The following values are all machine-learning estimates of the named functional's results, rather than calculations or measurements. Some random noise has been added.

The entry for Sb occupying one Si site at the boundary between SiGe(110) and a film of Nb3Rh (remark: an idealized interface) records the ML-estimated r2SCAN solute segregation energy (energy with the dopant at its preferred interface site less that with it in the semiconductor) as -2.0 eV.
Next is the Pd(111)/WO3(010) (monoclinic tungsten trioxide structure) stack with Cl at an areal density of 9.0 nm^-2 between the layers (remark: not checked against measurements), where ML-estimated r2SCAN puts the work of separation at 0.1 J/m².
Method: ML-estimated HSE06; property: binding energy (energy released when two neutral defects form a neutral pair); structure: the Sc-on-Si substitution paired with Ti at an interstitial site at nearest-neighbour distance in Si; value: about 2.0 eV.
The ML-estimated r2SCAN functional places the segregation energy (negative when the best interface site is more stable than a site inside the semiconductor) for the Sn_Ge substitutional defect at the Ge(001) face beneath a layer of Ir2Si (remark: an idealized interface) at -0.4 eV.
The value we adopt for the ML-estimated HSE06 pairing energy (isolated neutral defects minus neutral pair, positive if bound) of a single Ru interstitial with an extra S atom between lattice sites as its nearest neighbour in silicon is about 0.58 eV.
The short answer is that the ML-estimated r2SCAN segregation energy (energy change on moving the dopant from inside the semiconductor to its most stable interface site) for the Mn_i defect at the interface between amorphous Ti0.8B0.2O1.63N0.18 and SiGe(001) (remark: an idealized interface; a learned potential made the glass) is about 0.0 eV.
For Ge on a host lattice site located at the Si(001)/TaAl3 (relaxed from COD 4312726) boundary (remark: an idealized interface), ML-estimated r2SCAN gives the interface segregation energy (lowest-energy interface site minus semiconductor bulk site) as -0.2 eV.
The separation energy per unit area (after relaxation, impurity kept on the side that minimizes the energy) obtained with ML-estimated r2SCAN+rVV10 for a layer of Cu(001) on a substrate of TaB(111) (CrB structure) with S at a coverage of 3/4 ML sandwiched between them (remark: this method has passed no lab check, and failed one on pairs that react) is 1.7 J/m².
[ML-estimated HSE06] The neutral complex binding energy for cubic BN with interstitial C sitting right next to an extra Cr atom between lattice sites is 5.2 eV.
For reference, the ML-estimated r2SCAN relaxed work of adhesion for Ag(111) on Ni2Si(210) (Co2Si structure) with 1.17 ML of F trapped beneath the film (remark: not checked against measurements) is about 0.21 J/m2.
Our ML-estimated r2SCAN estimate of the relaxed film-substrate work of separation for Rh(111)/rock salt-type MgO(110) with 12.1 atoms/nm² of B between film and substrate (remark: not checked against measurements) is 2.34 J/m2.
Based on ML-estimated HSE06, the pair binding energy for a complex of the Ag-on-Ge substitution and Bi occupying one Si site at nearest-neighbour separation in SiGe, ordered as zinc blende (the real alloy is random) (remark: all defects neutral) is estimated at 1.08 eV.
This section concerns an extra Cr atom between lattice sites in the first coordination shell of the Ti_i defect in germanium, whose association energy (energy released on pairing, with all species neutral) in ML-estimated HSE06 is 1.5 eV.
Turning to the nearest-neighbour pair of an extra Ag atom between lattice sites and a vacancy on the Ga sublattice in GaAs (F-43m) (remark: all defects neutral), the ML-estimated HSE06 pair binding energy amounts to about 3.5 eV.
